Formula & Theory & Remark & Result \\
\hline
junction between Ba0.5Pb0.5HfO3 and LaInO3 on a (001) LaSc0.5In0.5O3 substrate & an ML model of a dielectric-dependent hybrid+SOC & this method failed a lab check & band offset VBM(Ba0.5Pb0.5HfO3) − VBM(LaInO3) 0.32 eV \\
junction between β-Al0.5In0.5GaO3 and β-Al0.5In0.25Ga1.25O3 on a (010) β-Al0.5Ga1.5O3 substrate & an ML model of a dielectric-dependent hybrid+SOC & this method failed a lab check & band offset VBM(β-Al0.5In0.5GaO3) − VBM(β-Al0.5In0.25Ga1.25O3) 0.13 eV \\
junction between PbHf0.25Ti0.75O3 and KTaO3 on a (001) NdGaO3 substrate & an ML model of a dielectric-dependent hybrid+SOC & this method failed a lab check & band offset VBM(PbHf0.25Ti0.75O3) − VBM(KTaO3) 1.35 eV \\
junction between AgSbO3 and KTaO3 on a (001) SrTiO3 substrate & an ML model of a dielectric-dependent hybrid+SOC & this method failed a lab check & band offset VBM(AgSbO3) − VBM(KTaO3) 0.86 eV \\
junction between β-Al0.75In0.25GaO3 and β-Al1.25In0.25Ga0.5O3 on a (−201) β-Al0.25Ga1.75O3 substrate & an ML model of a dielectric-dependent hybrid+SOC & this method failed a lab check & band offset VBM(β-Al0.75In0.25GaO3) − VBM(β-Al1.25In0.25Ga0.5O3) 0.18 eV \\
La0.5Bi0.5ScO3/KTaO3 on KTa0.5Nb0.5O3(001) & an ML model of a dielectric-dependent hybrid+SOC & this method failed a lab check & band offset VBM(La0.5Bi0.5ScO3) − VBM(KTaO3) 0.96 eV \\
junction between K0.5Na0.5Nb0.5Sb0.5O3 and LaAl0.25Sc0.75O3 on a (001) BiAl0.25Sc0.75O3 substrate & an ML model of a dielectric-dependent hybrid+SOC & this method failed a lab check & band offset VBM(K0.5Na0.5Nb0.5Sb0.5O3) − VBM(LaAl0.25Sc0.75O3) -0.44 eV \\
junction between La0.5Y0.5Al0.5Sc0.5O3 and KTa0.5Nb0.5O3 on a (001) La0.5Y0.5Al0.5Sc0.5O3 substrate & an ML model of a dielectric-dependent hybrid+SOC & this method failed a lab check & band offset VBM(La0.5Y0.5Al0.5Sc0.5O3) − VBM(KTa0.5Nb0.5O3) -0.02 eV \\
junction between CaTiO3 and CaZr0.5Ti0.5O3 on a (001) SrTiO3 substrate & an ML model of a dielectric-dependent hybrid+SOC & this method failed a lab check & band offset VBM(CaTiO3) − VBM(CaZr0.5Ti0.5O3) 0.35 eV \\
PbHfO3/Ba0.5Pb0.5Sn0.5Ti0.5O3 on LaScO3(001) & an ML model of a dielectric-dependent hybrid+SOC & this method failed a lab check & band offset VBM(PbHfO3) − VBM(Ba0.5Pb0.5Sn0.5Ti0.5O3) 0.55 eV \\
LaInO3/YScO3 on PrScO3(001) & an ML model of a dielectric-dependent hybrid+SOC & this method failed a lab check & band offset VBM(LaInO3) − VBM(YScO3) 0.16 eV \\
AgNbO3/SrTiO3 on SrGeO3(001) & an ML model of a dielectric-dependent hybrid+SOC & this method failed a lab check & band offset VBM(AgNbO3) − VBM(SrTiO3) 0.80 eV \\
Ca0.5Pb0.5SnO3/SrHfO3 on KNbO3(001) & an ML model of a dielectric-dependent hybrid+SOC & this method failed a lab check & band offset VBM(Ca0.5Pb0.5SnO3) − VBM(SrHfO3) 1.19 eV \\
junction between PbSnO3 and Ba0.5Sr0.5Hf0.75Ti0.25O3 on a (001) Ba0.5Ca0.5HfO3 substrate & an ML model of a dielectric-dependent hybrid+SOC & this method failed a lab check & band offset VBM(PbSnO3) − VBM(Ba0.5Sr0.5Hf0.75Ti0.25O3) 0.68 eV \\
KNbO3/LaInO3 on LaInO3(001) & an ML model of a dielectric-dependent hybrid+SOC & this method failed a lab check & band offset VBM(KNbO3) − VBM(LaInO3) 0.23 eV \\
junction between β-Al0.75Ga1.25O3 and β-Al1.25In0.25Ga0.5O3 on a (010) β-Ga2O3 substrate & an ML model of a dielectric-dependent hybrid+SOC & this method failed a lab check & band offset VBM(β-Al0.75Ga1.25O3) − VBM(β-Al1.25In0.25Ga0.5O3) 0.16 eV \\
junction between NaSbO3 and LaScO3 on a (001) Ca0.5Pb0.5HfO3 substrate & an ML model of a dielectric-dependent hybrid+SOC & this method failed a lab check & band offset VBM(NaSbO3) − VBM(LaScO3) -0.53 eV \\
junction between PbTiO3 and CaHf0.25Ti0.75O3 on a (001) NaSbO3 substrate & an ML model of a dielectric-dependent hybrid+SOC & this method failed a lab check & band offset VBM(PbTiO3) − VBM(CaHf0.25Ti0.75O3) 1.42 eV \\
junction between β-Al0.75In0.5Ga0.75O3 and β-Al0.25Ga1.75O3 on a (−201) β-Al0.5Ga1.5O3 substrate & an ML model of a dielectric-dependent hybrid+SOC & this method failed a lab check & band offset VBM(β-Al0.75In0.5Ga0.75O3) − VBM(β-Al0.25Ga1.75O3) 0.37 eV \\
junction between La0.5Bi0.5Al0.75Sc0.25O3 and NaNbO3 on a (001) BaZrO3 substrate & an ML model of a dielectric-dependent hybrid+SOC & this method failed a lab check & band offset VBM(La0.5Bi0.5Al0.75Sc0.25O3) − VBM(NaNbO3) -0.06 eV \\
junction between β-AlGaO3 and β-Al1.5In0.25Ga0.25O3 on a (001) β-Al0.5Ga1.5O3 substrate & an ML model of a dielectric-dependent hybrid+SOC & this method failed a lab check & band offset VBM(β-AlGaO3) − VBM(β-Al1.5In0.25Ga0.25O3) 0.15 eV \\
junction between PbHfO3 and SrZr0.75Ti0.25O3 on a (001) Ba0.5Pb0.5SnO3 substrate & an ML model of a dielectric-dependent hybrid+SOC & this method failed a lab check & band offset VBM(PbHfO3) − VBM(SrZr0.75Ti0.25O3) 1.00 eV \\
CaZrO3/LaAl0.75Lu0.25O3 on KTa0.75Nb0.25O3(001) & an ML model of a dielectric-dependent hybrid+SOC & this method failed a lab check & band offset VBM(CaZrO3) − VBM(LaAl0.75Lu0.25O3) -0.73 eV \\
junction between Sr0.5Pb0.5Zr0.25Hf0.75O3 and LaScO3 on a (001) LaInO3 substrate & an ML model of a dielectric-dependent hybrid+SOC & this method failed a lab check & band offset VBM(Sr0.5Pb0.5Zr0.25Hf0.75O3) − VBM(LaScO3) 0.70 eV \\